Crystal	Space group	System	Theory	Remark	Result
Sr3(AsO4)2	R-3m	interstitial O, in the growth that favours it most	ML-r²SCAN with HSE06 band edges	further charges may be stable	formation energy (EF = Eg/2) 2.56 eV
Ba3CeCr2O9	C2, no. 5	-	ML-HSE06	-	estimated band gap 2.40 eV
Mn5Ge3O12	I41/a, no. 88	-	ML-r²SCAN+U and HSE06	-	total (electronic + ionic) dielectric constant 16.8
NiSe2	Pm-3	-	ML-rev-vdW-DF2	-	estimated band gap 0.00 eV